Estimates for ideal, clean interfaces

| Compound | Theory | Remark | Work of separation [J/m²] |
|---|---|---|---|
| Cd (101̄0) (P6₃/mmc)/MgF₂ (100) (P4₂/mnm) junction | ML-estimated r2SCAN+rVV10 | this method failed a lab check: work of separation | 0.3 |
| ScB₂ (112̄0) (P6/mmm)/NiSb (101̄0) (P6₃/mmc) junction | ML-estimated r2SCAN+rVV10 | - | 2.1 |
| Ta (100) (Im3̄m)/ScPd₃ (100) (Pm3̄m) junction | ML-estimated r2SCAN+rVV10 | - | 4.3 |
| Ni₂In₃ (101̄0) (P3̄m1)/Hf (101̄0) (P6₃/mmc) junction | ML-estimated r2SCAN+rVV10 | - | 3.5 |
| Ti₃InN (100) (Pm3̄m)/MgSe (100) (Fm3̄m) junction | ML-estimated r2SCAN+rVV10 | this method failed a lab check: work of separation | 1.1 |
| Fd-3m NdMg2(100) on P4/mmm Ba2Nb5O9(001) | ML-estimated r2SCAN+rVV10 | - | 2 |
| Ir (111) (Fm3̄m)/HfO₂ (101) (P4₂/nmc) junction | ML-estimated r2SCAN+rVV10 | this method failed a lab check: work of separation | 1.6 |
| I4/mmm NbGa3(001) on P63/mmc Ti2GaC(0001) | ML-estimated r2SCAN+rVV10 | - | 4.4 |
| ZrGe₂ (021) (Cmcm)/HfRu (110) (Pm3̄m) junction | ML-estimated r2SCAN+rVV10 | - | 3.1 |
| VTc (110) (Pm3̄m)/CuPN₂ (101) (I4̄2d) junction | ML-estimated r2SCAN+rVV10 | this method failed a lab check: work of separation | 3.5 |
| Y₂C (0001) (R3̄m)/SrTe (100) (Fm3̄m) junction | ML-estimated r2SCAN+rVV10 | this method failed a lab check: work of separation | 0.8 |
| HfW₂ (100) (Fd3̄m)/MnAl (001) (P4/mmm) junction | ML-estimated r2SCAN+rVV10 | - | 4.8 |
| CdSe (0001)B (P6₃mc)/ZnTe (111)A (F4̄3m) junction | ML-estimated r2SCAN+rVV10 | - | 1.4 |
| TiNiSn (110) (F4̄3m)/Sr₃BiN (110) (Pm3̄m) junction | ML-estimated r2SCAN+rVV10 | - | 1.5 |
| Pd (111) (Fm3̄m)/TiTe₂ (0001) (P3̄m1) junction | ML-estimated r2SCAN+rVV10 | - | 1.7 |
| ZrTe (101̄0) (P6̄m2)/Sr₃Ti₂O₇ (001) (I4/mmm) junction | ML-estimated r2SCAN+rVV10 | this method failed a lab check: work of separation | 0.4 |
| WC (101̄0) (P6̄m2)/CsAgO (110) (I4/m) junction | ML-estimated r2SCAN+rVV10 | this method failed a lab check: work of separation | 0.7 |
| Pm-3n Nb3Sn(110) on P63/mmc Mg(0001) | ML-estimated r2SCAN+rVV10 | - | 2.6 |
| InTe (111) (Fm3̄m)/YSi (010) (Cmcm) junction | ML-estimated r2SCAN+rVV10 | - | 1.7 |
| P-62m TaN(10-10) on I4/mmm NbGa3(101) | ML-estimated r2SCAN+rVV10 | - | 3.4 |
| BaO-terminated BaTiO₃ (001) (cubic perovskite structure) with a Sn (100) overlayer | ML-estimated r2SCAN+rVV10 | this method failed a lab check: a work of adhesion's change between two substrates | 0.5 |
| Zr₃AlN (010) (Cmcm)/CsHgF₃ (110) (Pm3̄m) junction | ML-estimated r2SCAN+rVV10 | this method failed a lab check: work of separation | 3.7 |
| Pm-3m PrCd(100) on P-3m1 Ta2C(0001) | ML-estimated r2SCAN+rVV10 | - | 3 |
| PdCoO₂ (011̄2) (R3̄m)/CoSi₂ (111) (Fm3̄m) junction | ML-estimated r2SCAN+rVV10 | - | 2.2 |